Learned estimates of DFT results for possibly hypothetical materials (not calculations)

Compound; Space group; System; Functional; Remark; Ec − ε(0/−) [eV]
AlAgO₂; P6₃/mmc; C at the O position (CO); ML-r2SCAN with HSE06 band edges; further charges may be stable; 0.6
ordered Ga₀.₂₅Al₀.₇₅P; P4̄3m; P-on-Al antisite defect (PAl); ML-DFT-HSE06; further charges may be stable; 0.1
BaTe₂O₅; Pbcn; Ba vacancy defect (VBa); ML-r2SCAN with HSE06 band edges; further charges may be stable; 3.4
SiAs₄Se₈; F4̄3m; Ru at the As position (RuAs); ML-r2SCAN+rVV10 with HSE06 band edges; further charges may be stable; 0.3
Ga₂S₃; P6₁; Bi at the S position (BiS); ML-r2SCAN with HSE06 band edges; further charges may be stable; 1.4
In8As7P; F-43m; C on As's site; ML-DFT-HSE06; further charges may be stable; 0.5
Li₆O₅AsCl; C2; Li-on-As antisite defect (LiAs); ML-DD-RSH-CAM; further charges may be stable; 4.2
SnBaCu₂S₄; I4̄; Al at the Sn position (AlSn); ML-r2SCAN with HSE06 band edges; further charges may be stable; 1.4
Au3NbTe4; P-43m; Ni on Nb's site; ML-DFT-HSE06; further charges may be stable; 1.2
Al₅LiO₂N₄; P2/m; O vacancy defect (VO); ML-DFT-HSE06; further charges may be stable; 0.3
V₂O₁₁Se₂; C2/c; Si at the vanadium position (Si_V); ML-DD-RSH-CAM; further charges may be stable; 1.1
Lu(SeO3)F; P21/m; Br on O's site; ML-DFT-HSE06; further charges may be stable; 2.2
bytízite (Cu₃SbSe₃); -; Sn at the Sb position (SnSb); ML-DFT-HSE06; further charges may be stable; 1.3
SnBeCu₂TeSe₃; Cm; P at the Se position (PSe); ML-r2SCAN+rVV10 with HSE06 band edges; further charges may be stable; 0.6
NbLuO₄; P2/c; Si at the Nb position (SiNb); ML-r2SCAN with HSE06 band edges; further charges may be stable; 3.8
WCS; P3̄m1; S vacancy defect (VS); ML-DD-RSH-CAM; further charges may be stable; 0.3